melt-quenched amorphous Fe42Si58 (density 2.604 g/cm³)
functional: ML-r2SCAN+rVV10
remark: a learned potential made the glass
energy of formation: 0.13 eV/atom